Machine-learning estimates

With ML-HSE06, we obtain for W14O41(O2) [P-1] an estimated Eg of 1.40 eV. With ML-HSE06, we obtain for rhombohedral Ca₂SBr₂ [R3̄m, #166] an estimated Eg of 4.54 eV. With ML-HSE06, we obtain for orthorhombic Ti₂V₆SnRu [Cmmm, #65] an estimated Eg of 0.00 eV. With ML-HSE06, we obtain for monoclinic Tl₂YPuS₄ [P2/m, #10] an estimated Eg of 2.07 eV. Calculations on triclinic Cd₈Ga₈AsP₇S₈ [P1, #1] with ML-DD-r2SCANH with spin-orbit coupling yield an estimated Eg of 2.15 eV. With ML-HSE06, we obtain for tetragonal Zn₂Ga₂Cu₁₀As₄Ir [I4, #79] an estimated Eg of 0.00 eV. With ML-HSE06, we obtain for trigonal RbNaCaI₆ [P312, #149] an estimated Eg of 2.54 eV. Calculations on triclinic NaSi₆N₄ [P1, #1] with ML-HSE06 yield an estimated Eg of 1.37 eV.